Estimated by a model fitted to DFT

We ran ML-r2SCAN+rVV10 on tetragonal germanium dioxide (110) on top of orthorhombic potassium peroxide (110) and found that its work of separation is 1.3 J/m².